# Learned estimates of DFT results for possibly hypothetical materials (not simulated directly)

| Compound | Method | Remark | ΔVt [V] |
|---|---|---|---|
| a-SiO₂/a-HfO₂ (oxide layer: 75% B + 25% In) | ML-r2SCAN | a learned potential made the glass; this method failed a lab check; the HfO2 is largely crystalline | -0.127 |